# Properties predicted by machine learning

| compound | space group | theory | εs |
|---|---|---|---|
| InTaO₄ | Cmcm, orthorhombic | ML-DFT-PBEsol | 10.6 |
| SnTeS₄ | P2/c, monoclinic | ML-HSEsol | 27.8 |
| Ca₄MgO₅ | I4, tetragonal | ML-DFT (r2SCAN) | 16.2 |
| MnCo₂GeO₆ | R3, rhombohedral | ML-r²SCAN+U and HSE06 | 11.6 |
| ScO(OLi) | Pmn21 | ML-DFT (r2SCAN) | 18.3 |
| BaTiN2 | C2/m | ML-r²SCANh | 23.3 |
| Ba₃MgPu₂O₉ | P3̄m1, trigonal | ML-r²SCAN+U and HSE06 | 20.5 |
| LuN₃ | P1, triclinic | ML-r²SCAN and r²SCAN+rVV10 | 15.5 |